Estimates, from a fitted model

Columns: ML-estimated rigidity modulus [GPa]; ML-estimated enthalpy of formation ΔH_f [eV per atom]
V$_{2}$Si$_{2}$O: 89 -1.12
orthorhombic DyTeF (space group #62): 30.6 -2.82
RbNd(ReO3)2: 78 -2.27
Li$_{0.05}$Ti$_{0.95}$C$_{0.98}$: 178 -0.93
Ca$_{0.8}$Sr$_{0.2}$CO$_{3}$: 32.2 -2.52
SrCo0.54Ni1.46As2: 31.9 -0.67
Ni$_{0.72}$Ga$_{0.28}$: 68 -0.31
RbCoC$_{2}$: 17.6 0.13
MnTiCu$_{2}$: 55 -0.11
GaBMo: 131 -0.36
Ba2ErCu3O7 (space group Pmmm): 63 -2.13
YGa$_{2}$Sb$_{3}$: 29.9 -0.52
Zn$_{2}$Ge$_{3}$B$_{6}$S$_{14}$: 34.1 -0.55
Ca$_{2}$RhH$_{6}$: 39.3 -0.58
sodium aluminum sulfate: 34.6 -2.13
Mn$_{8}$Cu$_{4.03}$In$_{41.97}$: 26.4 -0.03
cobaltic oxide: 113 -1.27
Ba2Gd4Fe4TiO16: 63 -2.93
Sr$_{0.92}$Te$_{4}$Sb$_{2.87}$Sn$_{9.13}$: 20.7 -0.34
Cu3N0.8S0.2O0.396: 28.2 0.01
SbRhYb (space group Pnma): 41.7 -0.99
Mo$_{0.97}$Co$_{0.03}$: 120 0.00
Rb2LiGaAs2: 17.8 -0.66
Ba3CuO6Pd (space group R-3c): 43.7 -2.06
Cd$_{0.15}$Kr$_{0.85}$: 2.31 -0.47
Ta$_{0.8}$Hf$_{0.2}$C$_{0.994}$: 216 -0.84
Mg$_{0.99}$Mn$_{0.01}$O$_{2}$H$_{2}$: 36.9 -1.92
MgCr$_{2}$: 56 0.12
SnBr$_{3}$F$_{19}$: 7.5 -1.31
Y$_{5}$Se$_{6}$: 34.1 -2.14
Ce$_{3}$Ir$_{2}$: 22.1 -0.75
Ca$_{0.9988}$Sr$_{0.0012}$TiTe$_{3}$: 17.0 -1.16